ML-r²SCAN predicts that the (101) surface of RhMnGe₂ (P2₁) has a work function of 4.67 eV. ML-r²SCAN+rVV10 predicts that ordered Sb₂Se₀.₅S₂.₅ (Pmn2₁) (for T = 300 K) has an isotopically pure lattice thermal conductivity of 1.10 W/(m K). ML-r²SCAN+rVV10 gives SrGa4Se7 (Pmn21) an estimated band gap of 2.23 eV. ML-r²SCAN+rVV10 predicts that Zn₂Al₂PN₅ (Pc) has an estimated band gap of 3.73 eV. ML-r²SCAN+U+rVV10 predicts that FrLiMnCl6 (P312) has an electron effective mass of 8.7 electron masses. ML-r²SCAN+rVV10 predicts that NbRhSe₄ in bilayer form (remark: this method failed a lab check) has a work of separation of 0.354 J/m². ML-r²SCAN gives La4VOSe6 (P63mc) a shear modulus of 30.3 GPa. ML-r²SCAN predicts that a-In₆₂Ni₃₈ (remark: a learned potential made the glass) has a formation energy of 0.03 eV/atom. ML-r²SCAN predicts that Au in the Ti matrix (T = 400 K) has a free energy of segregation to grain boundaries of -0.36 eV. ML-r²SCAN+rVV10 predicts that the single-layer α-In₂Se₃ (octahedral In down)/TaSe₂ interface has a unrelaxed work of separation of 0.24 J/m². ML-HSE06 + spin-orbit coupling predicts that the junction between AlAsSb (Sb fraction 0.1875) and In₀.₃₁₂₅Al₀.₆₈₇₅As₀.₅₆₂₅Sb₀.₄₃₇₅ (substrate: InP(001)) (remark: this method failed a lab check) has an electron barrier from the first layer into the second of 0.31 eV. ML-r²SCAN, averaged at 300 K, over all directions predicts that Cs₂PuTa₃O₁₂ (R3̄m) has a mean hole mass of 2.77 mₑ.